Approximate values from a learned model (not first-principles results).

- monoclinic Au₂IrGa in Cm, no. 8: ML-r²SCAN elastic tensor component C66 38 GPa
- orthorhombic Ca₈Th₆₂Ir₃Pt₃Rh₃ in Imm2, no. 44: ML-r²SCAN elastic tensor component C66 31 GPa
- triclinic TaTc₂S₄ in P1̄, no. 2: ML-r²SCAN elastic tensor component C66 48 GPa
- Pb2As5O12 in P2/c: ML-r²SCAN+U elastic tensor component C66 18 GPa
- tetragonal Sm₂CrB₂ in P4/mbm, no. 127: ML-r²SCAN elastic tensor component C66 72 GPa
- YCoPd4Sb in P4/mmm: ML-r²SCAN elastic tensor component C66 57 GPa
- tetragonal Hf₄Mg₅Ta₂Pd₆Pt₂ in I4/mmm, no. 139: ML-r²SCAN elastic tensor component C66 59 GPa
- ZrOsAg in P4/nmm: ML-r²SCAN elastic tensor component C66 81 GPa
- orthorhombic Ba₂HfSe₄ in Cmmm, no. 65: ML-r²SCAN elastic tensor component C66 15 GPa
- Sc8InC4 in C2/m: ML-r²SCAN elastic tensor component C66 58 GPa
- tetragonal Pd₃Pt₁₂Cu in P4/mmm, no. 123: ML-r²SCAN elastic tensor component C66 93 GPa
- tetragonal MgFeRuSi₂ in I4̄m2, no. 119: ML-r²SCAN elastic tensor component C66 87 GPa
- CaFe2O4-type strontium yttrium oxide: ML-r²SCAN elastic tensor component C66 62 GPa
- tetragonal BaAuSn₃ in I4̄m2, no. 119: ML-r²SCAN elastic tensor component C66 18 GPa
- tetragonal Sc₄RhAu₃ in P4/mmm, no. 123: ML-r²SCAN elastic tensor component C66 48 GPa
- Mg2CuAl4 in I4/mmm: ML-r²SCAN elastic tensor component C66 38 GPa
- Ag6InV3O18 in P1: ML-r²SCAN elastic tensor component C66 24 GPa
- tetragonal LaPtNiO in P4/nmm, no. 129: ML-r²SCAN elastic tensor component C66 59 GPa
- triclinic PdSn(CaO₃)₂ in P1̄, no. 2: ML-r²SCAN elastic tensor component C66 78 GPa
- MgIn6Ag7Sn2 in Amm2: ML-r²SCAN elastic tensor component C66 19 GPa
- monoclinic Ca₄Pt₂In₃ in C2/m, no. 12: ML-r²SCAN elastic tensor component C66 31 GPa
- triclinic SbAuCl₆ in P1̄, no. 2: ML-r²SCAN+rVV10 elastic tensor component C66 5 GPa
- tetragonal Sr₃CaMg₁₄ZrCu in P4̄2m, no. 111: ML-r²SCAN elastic tensor component C66 25 GPa
- tetragonal Mg₃Au₄In in P4/mmm, no. 123: ML-r²SCAN elastic tensor component C66 27 GPa
- tetragonal Rh₂CuZn₄ in P4̄m2, no. 115: ML-r²SCAN elastic tensor component C66 68 GPa
- Ca3Ni2Ge4 in C2/m: ML-r²SCAN elastic tensor component C66 43 GPa
- LuCa2Si in Pnma: ML-r²SCAN elastic tensor component C66 31 GPa
- Ca3CBi2 in Immm: ML-r²SCAN+rVV10 elastic tensor component C66 21 GPa
- Sr3Ni4Si4 in Immm: ML-r²SCAN elastic tensor component C66 38 GPa
- monoclinic VAl₁₃ in C2/m, no. 12: ML-r²SCAN elastic tensor component C66 46 GPa
- Cu3Au6Ga2 in P-1: ML-r²SCAN elastic tensor component C66 30 GPa
- orthorhombic LaMgSi₂ in Pnma, no. 62: ML-r²SCAN elastic tensor component C66 57 GPa